Calculated results with some random noise added

According to approximate DFT-HSE06, a silicon–magnesium defect pair (SiHf–MgHf) in o-hafnium dioxide (space group Pca2_1, #29) has an E(2-/3-) - E_VBM of 5.69 eV.